Surrogate-model predictions for real and hypothetical materials (not simulated directly)

- Zn(0001) on BaF2(111) (fluorite structure): ML-r²SCAN+rVV10 with HSE06 band edges electron barrier 3.26 eV
- Co(0001)/BaF2(111): ML-r²SCAN+rVV10 with HSE06 band edges electron barrier 3.29 eV
- Ag(111)/Li2O(111): ML-r²SCAN+rVV10 with HSE06 band edges electron barrier 5.06 eV
- Y(0001) on MgO(001) (rock salt structure): ML-r²SCAN+rVV10 with HSE06 band edges electron barrier 1.97 eV